Machine-learning estimates for possibly hypothetical materials.

ML-r2SCAN gives Hf7Sn7PbF44 (P3m1) an electron effective mass of 4 m_0.

ML-r2SCAN+rVV10 predicts that ScTi2Co2Sb3 (Pmn2_1) has an electron effective mass of 1.9 m_0.

ML-r2SCAN gives KCr3Si2O9 (P63/mmc) an electron effective mass of 8 m_0.

ML-r2SCAN predicts that LaNiNbO6 (P-31c) has an electron effective mass of 5 m_0.

ML-r2SCAN+rVV10 predicts that C12H12F3NO3S (P1) has an electron effective mass of 7 m_0.

ML-r2SCAN+rVV10 predicts that NaMg2InS4 (P1) has an electron effective mass of 0.3 m_0.

ML-r2SCAN+rVV10 predicts that Hg3Se2Cl2 (I2_13) has an electron effective mass of 0.4 m_0.

ML-r2SCAN predicts that RbZn4As3 (P4/mmm) has an electron effective mass of 0.23 m_0.